Within ML-r2SCAN + SOC, BaV(LuF₄)F₆ (Pnma, No. 62) is found to have a r2SCAN band gap with spin-orbit coupling of 2.58 eV. Zn₃(PO₄)₂·H₂O (P2₁/c, No. 14) was studied in ML-r2SCAN + SOC, where its r2SCAN band gap with spin-orbit coupling equals 4.30 eV. Within ML-r2SCAN + SOC, ZrHCl3 (Ima2) is found to have a r2SCAN band gap with spin-orbit coupling of 3.73 eV. Cs₂Al₂Sb₂O₇ (R3, No. 146) was studied in ML-r2SCAN + SOC, where its r2SCAN band gap with spin-orbit coupling equals 3.93 eV. Al2SeO6 (P42/mnm) was studied in ML-r2SCAN + SOC, where its r2SCAN band gap with spin-orbit coupling equals 1.98 eV. Cs₂UO₂Se₂ (C2/m, No. 12) was studied in ML-r2SCAN + SOC, where its r2SCAN band gap with spin-orbit coupling equals 1.19 eV. Within ML-r2SCAN + SOC, Te38K32O4Si4 (P-1) is found to have a r2SCAN band gap with spin-orbit coupling of 1.18 eV. Within ML-r2SCAN + SOC, HgSrF3 (P-1) is found to have a r2SCAN band gap with spin-orbit coupling of 2.92 eV. Al3Ga2P5 (C2/c) was studied in ML-r2SCAN + SOC, where its r2SCAN band gap with spin-orbit coupling equals 1.67 eV. Li(NH₃)₂Br (C2/c, No. 15) was studied in ML-r2SCAN + SOC, where its r2SCAN band gap with spin-orbit coupling equals 4.80 eV. BaSrCr2B2S8 (C2/c) was studied in ML-r2SCAN + SOC, where its r2SCAN band gap with spin-orbit coupling equals 1.50 eV. Within ML-r2SCAN + SOC, Sb2PSe4S4N (P-1) is found to have a r2SCAN band gap with spin-orbit coupling of 1.57 eV.